Estimated by a model fitted to DFT

[estimated r²SCAN] bixbyite indium oxide, nitrogen interstitial migration, charge state +5: migration barrier = 1.59 eV
[ML-estimated HSE] tetragonal zirconia, diffusion of oxygen-site chlorine via oxygen vacancies, charge state +1: migration barrier = 2.67 eV
[ML-estimated r²SCAN] NiSi2 in Fm-3m, Ag migration by the vacancy mechanism, fluorite-type, on Ni's site, paired with a vacancy of Ni: migration barrier = 3.63 eV
[ML-HSE] zircon-type ZrSiO4, silver interstitial migration, charge state +2: migration barrier = 0.24 eV
[estimated r²SCAN] AlN in P63mc, As migration by the interstitial mechanism, wurtzite, charge +1: migration barrier = 1.23 eV
[surrogate r²SCAN] CoSi2 in Fm-3m, Zr migration by the vacancy mechanism, fluorite-type, on Si's site, paired with a vacancy of Si: migration barrier = 2.03 eV
[ML-estimated r²SCAN] diamond-cubic silicon, diffusion of silicon-site vanadium via silicon vacancies, charge state +1: migration barrier = 1.63 eV
[ML-estimated r²SCAN] fcc iridium, helium interstitial migration: migration barrier = 0.39 eV
[surrogate r²SCAN] TiSi2 in Fddd, Au migration by the vacancy mechanism, C54, on Si's site, paired with a vacancy of Si: migration barrier = 1.35 eV
[surrogate r²SCAN] α-quartz silica, phosphorus interstitial migration, charge state 0: migration barrier = 1.07 eV
[ML-estimated r²SCAN] ZnTe in F-43m, F migration by the vacancy mechanism, zinc-blende, on Te's site, paired with a vacancy of Te, charge +3: migration barrier = 1.45 eV
[surrogate r²SCAN] diamond-cubic germanium, hafnium interstitial migration, charge state +4: migration barrier = 1.43 eV
[ML-predicted r²SCAN] TiO2 in I41/amd, Y migration by the interstitial mechanism, anatase, charge +3: migration barrier = 1.23 eV
[estimated HSE] HfSiO4 in I41/amd, vanadium migration by the interstitial mechanism, zircon-type, charge +5: migration barrier = 1.13 eV
[ML-estimated r²SCAN] β-gallium oxide, tantalum interstitial migration, charge state +2: migration barrier = 1.21 eV
[ML-predicted HSE] hexagonal boron nitride, chromium interstitial migration, charge state 0: migration barrier = 0.16 eV